amorphous Sc56La26As18 oxide
functional: ML-r2SCAN+rVV10
remark: a learned potential made the glass
formation energy: -3.37 eV per atom

amorphous In47Si33Mg20 oxide
functional: ML-r2SCAN+rVV10
remark: a learned potential made the glass
formation energy: -2.42 eV per atom

amorphous Te65Mo29In6 oxide
functional: ML-r2SCAN+rVV10
remark: a learned potential made the glass
formation energy: -1.53 eV per atom

amorphous Ta57Zr43
functional: ML-r2SCAN
remark: a learned potential made the glass
formation energy: 0.19 eV per atom

amorphous As14In7S6Se73
functional: ML-r2SCAN+rVV10
remark: a learned potential made the glass
formation energy: -0.05 eV per atom

amorphous Ga51Se49
functional: ML-r2SCAN+rVV10
remark: a learned potential made the glass
formation energy: -0.60 eV per atom

amorphous Ge21Se44Te35
functional: ML-r2SCAN+rVV10
remark: a learned potential made the glass
formation energy: -0.07 eV per atom

amorphous Hf0.46Si0.42Te0.12O2
functional: ML-r2SCAN+rVV10
remark: a learned potential made the glass
formation energy: -3.07 eV per atom

amorphous Mo46Si36P18 oxide
functional: ML-r2SCAN+rVV10
remark: a learned potential made the glass
formation energy: -2.48 eV per atom

amorphous Cu33Te67
functional: ML-r2SCAN
remark: a learned potential made the glass
formation energy: 0.04 eV per atom

amorphous As29Si63Se8
functional: ML-r2SCAN+rVV10
remark: a learned potential made the glass
formation energy: 0.03 eV per atom

amorphous Ti91Pb9 oxide
functional: ML-r2SCAN+rVV10
remark: a learned potential made the glass
formation energy: -3.18 eV per atom

amorphous As32S68
functional: ML-r2SCAN+rVV10
remark: a learned potential made the glass
formation energy: -0.02 eV per atom

amorphous Ga76In15S9
functional: ML-r2SCAN+rVV10
remark: a learned potential made the glass
formation energy: 0.02 eV per atom

amorphous Hf38P24S15Se23
functional: ML-r2SCAN+rVV10
remark: a learned potential made the glass
formation energy: -1.26 eV per atom

amorphous As30B11S34Si25
functional: ML-r2SCAN+rVV10
remark: a learned potential made the glass
formation energy: -0.27 eV per atom

amorphous Si0.57Ta0.31Mg0.07Al0.05OxNy (N/(N+O) = 0.18)
functional: ML-r2SCAN+rVV10
remark: a learned potential made the glass
formation energy: -2.60 eV per atom

amorphous Si–B–N (40 at.% Si, 50 at.% B and 10 at.% N, 3.109 g/cc)
functional: ML-r2SCAN+rVV10
remark: a learned potential made the glass
formation energy: 0.15 eV per atom

amorphous Ba0.7Ge0.17Zr0.13O1.3
functional: ML-r2SCAN+rVV10
remark: a learned potential made the glass
formation energy: -2.95 eV per atom

amorphous As27Ge10Sb19Te44
functional: ML-r2SCAN+rVV10
remark: a learned potential made the glass
formation energy: 0.07 eV per atom

amorphous Al88Si8Ta4 oxide
functional: ML-r2SCAN+rVV10
remark: a learned potential made the glass
formation energy: -3.19 eV per atom

amorphous B17Hf16Si21Zr46
functional: ML-r2SCAN
remark: a learned potential made the glass
formation energy: -0.44 eV per atom

amorphous As59Se39Te2
functional: ML-r2SCAN+rVV10
remark: a learned potential made the glass
formation energy: 0.03 eV per atom

amorphous Si0.55Ta0.45O2.225
functional: ML-r2SCAN+rVV10
remark: a learned potential made the glass
formation energy: -2.98 eV per atom